Estimates, from a fitted model

# ML-estimated Young modulus [gigapascals]; ML-estimated room-temperature thermal conductivity [W/(m K)]; ML-estimated average atomic volume [Å³ per atom]
Sm6SiO11 160, 1.85, 14.29
Ba6Al2Cd9Sb12 53, 1.01, 31.3
GaCu2Sn 95, 69, 16.13
Li2PtAs2 75, 7.6, 16.34
Na3P3H5N 24.6, 1.54, 15.61
LuO0.03Zr2.97Sb2 127, 10.2, 22.9
KGdO2 121, 4.79, 16.69
Ta6Co7 270, 8.6, 13.79